# A fitted model's guesses for materials that may not exist

amorphous Nb36In33Si31 oxide | ML-r2SCAN with HSE06's shift (remark: a learned potential made the glass; this method failed a lab check) | estimated Tauc gap: 4.35 eV